Calculated results with some random noise added

approximate DFT-r2SCAN predicts that N migration by the vacancy mechanism in Al2O3 (C2/m) (θ-phase, on O's site, paired with a vacancy of O, charge +1) has a [0 1 0] migration barrier of 2.98 eV.
approximate DFT-r2SCAN gives diffusion of Si-site S via Si vacancies in Si (+1 charge state, unpaired electrons: 1) (remark: The lowest form's or the saddle's largest moves, in the smaller cell and then in HSE06, add up to over 0.8 Å, so HSE06's value is less sure) a migration barrier for 3D diffusion of 2.3 eV.
approximate DFT-HSE06 predicts that interstitial Si (Si(i)) diffusion in diamond-cubic C (neutral, unpaired electrons: 2) (remark: If the spin changes on the way, to 0 unpaired electrons, the barrier in r2SCAN could be as low as 4.75 eV; If the spin changes on the way, to 0 unpaired electrons, the barrier in HSE06 could be as low as 4.83 eV, or lower if opposite spins part) has a migration barrier for 3D diffusion of 6.4 eV.
approximate DFT-r2SCAN predicts that interstitial Ru (Ru(i)) diffusion in zinc-blende BN (+2 charge state) has a migration barrier for 3D diffusion of 3.87 eV.
approximate DFT-HSE06 predicts that Ru migration by the interstitial mechanism in LiTaO3 (R3c) (rhombohedral, charge +2) has a migration barrier for 3D diffusion of 3.14 eV.
approximate DFT-HSE06 gives interstitial H (H(i)) diffusion in wurtzite BeO (+1 charge state) a migration energy in the (0 0 1) plane of 0.06 eV.
approximate DFT-r2SCAN predicts that interstitial La (La(i)) diffusion in GaAs (+3 charge state) has a migration barrier for 3D diffusion of 0.73 eV.
approximate DFT-r2SCAN gives interstitial Mn (Mn(i)) diffusion in ZnTe (+2 charge state, unpaired electrons: 5) a migration barrier for 3D diffusion of 0.98 eV.
approximate DFT-HSE06 gives diffusion of Ga-site Be via Ga vacancies in GaP (-4 charge state) (remark: The guest and the vacancy have formal charges of one sign, so they may repel, and be kept together only by the definition) a migration barrier for 3D diffusion of 2.14 eV.
approximate DFT-r2SCAN predicts that interstitial Li (Li(i)) diffusion in bixbyite In2O3 (+1 charge state) has a migration barrier for 3D diffusion of 0.25 eV.
approximate DFT-r2SCAN gives diffusion of Zr-site La via Zr vacancies in monoclinic ZrO2 (-5 charge state) a [0 0 1] migration barrier of 2.61 eV.
approximate DFT-HSE06 predicts that diffusion of O-site Cl via O vacancies in rhombohedral LaAlO3 (+1 charge state) (remark: The final single points moved r2SCAN's barrier by +0.20 eV, so it depends on the k-points, or on which electronic state a run finds) has a migration barrier at least along [1 1 0] of 3.57 eV.
approximate DFT-r2SCAN predicts that diffusion of Si-site P via Si vacancies in 4H-SiC (-2 charge state, unpaired electrons: 1) has a migration energy in the (0 0 1) plane of 3 eV.
approximate DFT-r2SCAN gives Zn migration by the vacancy mechanism in Ag (Fm-3m) (fcc, on Ag's site, paired with a vacancy of Ag) a migration barrier for 3D diffusion of 0.58 eV.
approximate DFT-HSE06 gives interstitial Mo (Mo(i)) diffusion in bulk 2H-WSe2 (+2 charge state, unpaired electrons: 4) (remark: r2SCAN's barrier changed by -0.13 eV from the smaller supercell to the larger, so it may not be converged in the cell's size) a migration energy in the (0 0 1) plane of 0.91 eV.
approximate DFT-HSE06 gives diffusion of Zn-site Li via Zn vacancies in zinc-blende ZnS (-3 charge state) (remark: The guest and the vacancy have formal charges of one sign, so they may repel, and be kept together only by the definition) a migration barrier for 3D diffusion of 1.34 eV.